| Formula | Symmetry | Method | Imaginary part of the dielectric constant at a wavelength of 633 nm |
|---|---|---|---|
| tetragonal In2Ni3RuGa4 | P-4m2 | ML-r2SCAN | 19.0 |
| tetragonal LaPd2GaIr | I-4m2 | ML-r2SCAN | 21.9 |
| Ca2Ir4GaGe3 | P-4m2 | ML-r2SCAN | 18.3 |
| BaRuFe2Ge | P4/mmm | ML-r2SCAN | 19.1 |
| rhombohedral Ba3Th3CaSe8 | R-3m | ML-r²SCAN+rVV10 | 1.2 |
| VMn3C | Pm-3m | ML-r2SCAN | 22.3 |
| tetragonal Sb2RhCr | P4/mmm | ML-r2SCAN | 21.2 |
| Bi6SiSc | Cmmm | ML-r2SCAN | 29.1 |
| rhombohedral CaPt2CuMg4 | R-3m | ML-r2SCAN | 11.6 |
| rhombohedral MgSc2Pd9 | R-3m | ML-r2SCAN | 23.6 |
| Hf2Cu2Sn3 | Cmcm | ML-r2SCAN | 25.3 |
| monoclinic La6SnP2Se3 | C2/m | ML-r²SCAN+rVV10 | 5.1 |